Values estimated by a neural network for real and hypothetical materials.

Crystal; Theory; Remark; W_sep [J m-2]
BL Nb3RhSe8; ML-r2SCAN+rVV10; this method failed a lab check; 0.356
BL TaOsS4; ML-r2SCAN+rVV10; this method failed a lab check; 0.362